Estimated by a model fitted to DFT

* Ru(10-10) (P63/mmc)/YbHg(110) (Pm-3m) stack: ML-predicted r²SCAN+rVV10 work of separation (WoS) 3.26 J/m²
* Ti2GaC(0001) (P63/mmc)/SrAl4O7(100) (C2/c) stack: ML-predicted r²SCAN+rVV10 (remark: this method failed a lab check: work of separation) work of separation (WoS) 2.19 J/m²
* I4/mmm TiAl3(101) on Pbam Y4C5(010): ML-predicted r²SCAN+rVV10 work of separation (WoS) 2.7 J/m²
* I4/mmm TiGa3(112) on Im-3m K(100): ML-predicted r²SCAN+rVV10 work of separation (WoS) 0.86 J/m²
* I4/mmm MoSi2(101) on P3121 Se(10-10): ML-predicted r²SCAN+rVV10 (remark: this method failed a lab check: work of separation) work of separation (WoS) 1.81 J/m²
* C(0001) (P63/mmc)/RbAgO(110) (I4/mmm) stack: ML-predicted r²SCAN+rVV10 (remark: this method failed a lab check: work of separation) work of separation (WoS) 0.31 J/m²
* ErMg(100) (Pm-3m)/Cu2CdSnS4(001) (I-42m) stack: ML-predicted r²SCAN+rVV10 (remark: this method failed a lab check: work of separation) work of separation (WoS) 3.71 J/m²
* MoO3(100) (molybdite structure)/Ni(001) interface: ML-predicted r²SCAN+rVV10 (remark: this method failed a lab check: a work of adhesion's change between two substrates) interfacial cleavage energy 1.65 J/m²
* Pd2B(101) (Pnnm)/BiNbO4(010) (Pnna) stack: ML-predicted r²SCAN+rVV10 (remark: this method failed a lab check: work of separation) work of separation (WoS) 0.92 J/m²
* K(111) (Im-3m)/Pd2Si(0001) (P-62m) stack: ML-predicted r²SCAN+rVV10 work of separation (WoS) 1.23 J/m²
* B(01-12) (R-3m)/Rb2SnCl6(100) (Fm-3m) stack: ML-predicted r²SCAN+rVV10 work of separation (WoS) 0.52 J/m²
* YNi2(110) (Fd-3m)/SrTl(111) (Pm-3m) stack: ML-predicted r²SCAN+rVV10 work of separation (WoS) 2.09 J/m²
* VC(001) (rock salt structure)/Sr(001) interface: ML-predicted r²SCAN+rVV10 (remark: this method has passed no lab check, and failed one on pairs that react) interfacial cleavage energy 1.5 J/m²
* CaF2(111) (Fm-3m)/CsS(010) (Immm) stack: ML-predicted r²SCAN+rVV10 work of separation (WoS) 0.27 J/m²
* I4/mcm TlInSe2(100) on Fd-3m Ge(111): ML-predicted r²SCAN+rVV10 work of separation (WoS) 0.98 J/m²
* P63/m Ti3Se4(10-10) on Fm-3m La(111): ML-predicted r²SCAN+rVV10 work of separation (WoS) 1.99 J/m²